Output of a DFT surrogate (not first-principles results).

[ML-r2SCAN+rVV10 and r2SCAN] caesium sulphide (Cs₂S) (#225): max. polar LO freq. = 192 1/cm
[ML-r2SCAN+U and HSE06] iron sesquisulfide (Fe₂S₃) (#63): max. polar LO freq. = 406 1/cm
[ML-r²SCAN] Ac₂Te₃O₁₂ (#191): max. polar LO freq. = 808 1/cm
[ML-r2SCAN+rVV10 and r2SCAN] Ag₂CdSiTe₃S (#8): max. polar LO freq. = 474 1/cm
[ML-r2SCAN and r2SCAN+rVV10] Cs₂Hg₃Sn₂S₈ (#139): max. polar LO freq. = 380 1/cm
[ML-r2SCAN+U and HSE06] Ba2FeCu2S4O17 (C2/c): max. polar LO freq. = 1250 1/cm
[ML-r²SCAN] RaNb3Sb2NO12 (P2): max. polar LO freq. = 978 1/cm
[ML-r2SCAN+rVV10 and r2SCAN] Na3NiRh3S8 (R-3m): max. polar LO freq. = 368 1/cm
[ML-r²SCAN] HfTa(VO₄)₃ (#161): max. polar LO freq. = 1048 1/cm
[ML-r2SCAN and r2SCAN+rVV10] Sr₁₀As₂S₇ (#14): max. polar LO freq. = 281 1/cm
[ML-r2SCAN+rVV10 and r2SCAN] potassium selenide (K₂Se) (#225): max. polar LO freq. = 168 1/cm
[ML-r²SCAN] Y(TeO₃)F (#63): max. polar LO freq. = 840 1/cm
[ML-r²SCAN] HfTi2N4 (C2/m): max. polar LO freq. = 774 1/cm
[ML-r²SCAN] Tl₂Pb₂Ge₂O₇ (#31): max. polar LO freq. = 849 1/cm
[ML-r²SCAN] Li3LuSe4 (P-43m): max. polar LO freq. = 356 1/cm
[ML-r2SCAN+U and HSE06] CrLaMnSnO₆ (#1): max. polar LO freq. = 699 1/cm